Machine-learning estimates, not calculations

ML-predicted DFT-HSE06 predicts that the Crᵢ–Y_Ga pair in β-Ga₂O₃ (remark: shallow levels aren't counted) has a transition level above valence band (+2/+1) of 2.74 eV. ML-DFT-HSE06 gives the V_C–Ga_C pair in 3C-SiC (F-43m) (remark: shallow levels aren't counted) a transition level above valence band (0/-1) of 2.1 eV. surrogate DFT-HSE06 gives the Zr_Y–C_O pair in C-type Y₂O₃ (remark: shallow levels aren't counted) a transition level above valence band (+5/+3) of 2.38 eV. ML-estimated DFT-HSE06 gives the P_O–Be_Hf pair in ordered Hf₀.₅Zr₀.₅O₂ (Pc) (ordered mixed crystal) (remark: shallow levels aren't counted) a transition level above valence band (+3/+1) of 2.74 eV. ML-estimated DFT-HSE06 gives Si on Ga's site next to a vacancy of N in wurtzite GaN (P63mc) (remark: shallow levels aren't counted) a transition level above valence band (+1/0) of 2.63 eV. ML-estimated DFT-HSE06 predicts that the V_Hf–Br_O pair in m-HfO₂ (remark: shallow levels aren't counted) has a transition level above valence band (-1/-3) of 2.42 eV. ML-DFT-HSE06 predicts that Sn on Zn's site next to interstitial O in InGaZnO4 (P2/m) (an ordered alloy) (remark: shallow levels aren't counted) has a transition level above valence band (+2/0) of 1.67 eV. ML-DFT-HSE06 gives the Cᵢ–As_N pair in AlN (remark: shallow levels aren't counted) a transition level above valence band (+1/0) of 2.56 eV.